Estimated by a model fitted to DFT

formula & symmetry & case & method & remark & result \\
\hline
3C-silicon carbide & - & Al replacing Si paired with Fe replacing Si & ML-predicted HSE & - & binding energy (positive if they attract) (Fermi level at mid-gap) 0.01 eV \\
cubic indium(III) oxide & - & Be replacing In paired with Sn replacing In & ML-estimated HSE & shallow levels aren't counted & transition level below conduction band (+1/0) 1.74 eV \\
gallium(III) nitride (GaN) & - & In replacing Ga paired with La replacing Ga & estimated HSE & - & binding energy (positive if they attract) (between neutral defects) -0.04 eV \\
wurtzite ZnO & P63mc & Al on Zn's site next to interstitial Ni & ML-estimated HSE & shallow levels aren't counted & transition level above valence band (+3/+2) 0.35 eV \\
Ga2O3 & C2/m & Au migration by the interstitial mechanism, β-phase, charge +2 & ML-HSE & - & migration barrier 0.72 eV \\
baddeleyite-type hafnia & - & Cd replacing Hf paired with interstitial Cu & ML-predicted HSE & shallow levels aren't counted & transition level above valence band (-1/-3) 5.25 eV \\
bixbyite yttria & - & interstitial Mn paired with interstitial O & ML-predicted HSE & shallow levels aren't counted & transition level above valence band (-2/-3) 5.61 eV \\
disilicon dinitride oxide (Si2N2O) & Cmc2_1 & Ca replacing Si paired with Cu replacing Si & estimated HSE & - & binding energy (positive if they attract) (Ca_Si(-2) + Cu_Si(-3) → Ca_Si–Cu_Si(-5)) -2.25 eV \\
2H-molybdenum disulphide & - & S vacancy paired with interstitial vanadium & estimated HSE & - & binding energy (positive if they attract) (between neutral defects) 2.77 eV \\
boron arsenide (BAs) & F-43m & migration of the Au interstitial, zinc-blende, singly negative & surrogate r²SCAN & - & migration barrier 1.16 eV \\
zinc-blende Si0.5Ge0.5 & F-43m & Sn replacing Ge paired with the Ge vacancy, ordered alloy structure & estimated HSE & shallow levels aren't counted & transition level below conduction band (-1/-2) 0.38 eV \\
h-boron nitride & - & Si replacing B paired with interstitial Li & surrogate HSE & - & binding energy (positive if they attract) (Si_B(0) + Li_i(+1) → Si_B–Li_i(+1)) 0.49 eV \\
silicon (Si) & - & B substitutional paired with a Ga substitutional & ML-predicted HSE & - & binding energy (positive if they attract) (B_Si(-1) + Ga_Si(-1) + h⁺ → B_Si–Ga_Si(-1)) -0.02 eV \\
zirconium dioxide (ZrO2) & P2_1/c & vacancy-mediated Fe diffusion on the Zr sublattice, monoclinic, net charge 0 & ML-estimated r²SCAN & - & migration barrier 3.35 eV \\
wurtzite AlN & P63mc & B on Al's site next to Sn on Al's site & estimated HSE & - & binding energy (positive if they attract) (between neutral defects) 0.48 eV \\
germanium (Ge) & - & Cl substitutional paired with a vacancy & ML-estimated HSE & - & binding energy (positive if they attract) (Cl_Ge(+1) + v_Ge(-2) → Cl_Ge–v_Ge(-1)) 3.36 eV \\
α-aluminum oxide & - & Mo replacing Al paired with Zr replacing Al & ML-estimated HSE & - & binding energy (positive if they attract) (Mo_Al(-1) + Zr_Al(0) → Mo_Al–Zr_Al(-1)) 1.46 eV \\
zircon-type hafnium orthosilicate & - & Cl replacing O paired with Fe replacing Hf & ML-estimated HSE & shallow levels aren't counted & transition level above valence band (-1/-3) 6.74 eV \\
indium(III) phosphide (InP) & - & Cl replacing P paired with Si replacing In & ML-HSE & - & binding energy (positive if they attract) (Fermi level at the conduction band's bottom) 0.33 eV \\
zinc-blende GaAs & F-43m & Ge on Ga's site next to interstitial vanadium (V, which isn't a vacancy) & surrogate HSE & shallow levels aren't counted & transition level above valence band (+1/0) 1.19 eV \\
rhombohedral perovskite LAO & - & Al-on-La antisite defect paired with Ca replacing La & ML-HSE & shallow levels aren't counted & transition level above valence band (+1/0) 0.52 eV \\
anatase TiO2 & I41/amd & Ca on Ti's site next to Ti on O's site & estimated HSE & - & binding energy (positive if they attract) (Ca_Ti(-2) + Ti_O(+1) → Ca_Ti–Ti_O(-1)) 0.62 eV \\
ZnTe & F-43m & Nb on Zn's site next to Sc on Zn's site & estimated HSE & shallow levels aren't counted & transition level above valence band (+2/+1) 0.99 eV \\
wurtzite beryllia & - & Te replacing O paired with the Be vacancy & ML-estimated HSE & shallow levels aren't counted & transition level above valence band (+3/+2) 0.67 eV \\